# Approximate values from a learned model for real and hypothetical materials (not simulated directly)

VH16C18N8O9 [P-1] by ML-r2SCAN+rVV10 and HSE06 => static dielectric constant κ 4.26
La7GaAg7Te15 [P3m1] by ML-G0W0 with spin-orbit coupling => predicted Eg 0.70 eV
ZrB12/CdZnTe2 (001) interface by ML-r²SCAN => interfacial energy γ 1.52 J/m2
Rb2UCl5F [Cm], Rb and Cl on each other's sites, charge: 0 by ML-r²SCAN => swap energy ΔE_swap for two nearby atoms 2.51 eV
CaY2Ge9Te3S10 [P-4] by ML-r²SCAN => mh 0.81 m_0
Sc2CoCuAg2As2 [P-1] by ML-HSE => predicted Eg 0.00 eV
Si2P3H5C2O15 [C2] by ML-r²SCAN => average LTC at room temperature excluding isotope scattering, from r2SCAN Boltzmann transport calculations 2.67 W/m·K
amorphous (HfO2)0.606(P2O5)0.29(SiO2)0.103 by ML-r2SCAN+rVV10 (remark: a learned potential made the glass) => energy of formation ΔEf -3.07 eV atom⁻¹
Pb6CuTi5O17(001) surface [P4mm] by ML-r2SCAN+rVV10 => ionization energy 4.85 eV
a-Si0.7Mg0.3O1.7–InP interface by ML-r2SCAN with hybrid band edges (remark: a learned potential made the glass; this method failed a lab check) => conduction band lineup (Si0.7Mg0.3O1.7 measured from InP) 3.87 eV
RuTcSe4 [P2/m] by ML-r²SCAN => effective mass of electrons 1.61 m_0
Ca2Cu3O5(100) surface [Cmmm], from the bulk band edges by ML-r²SCAN => ionization energy 4.88 eV
ScCaO(AsO4) [P-1] by ML-r²SCAN (remark: without LO-TO splitting) => top zone-centre optical mode 879 1/cm
Al2GeTe3Au2S3 [P2_12_12] by ML-r2SCAN and r2SCAN+rVV10 => static dielectric constant κ 11.1
film of Ir (111) on Ga2O3 (100) (β-gallia structure) by ML-r2SCAN+rVV10 (remark: this method failed a lab check) => ideal work of separation (W_sep) 0.92 J/m2
a-Zn0.8Hf0.2O1.2–single-layer MoSe2 interface by ML-r2SCAN with hybrid band edges (remark: a learned potential made the glass; this method failed a lab check) => conduction band lineup (Zn0.8Hf0.2O1.2 measured from MoSe2) 0.67 eV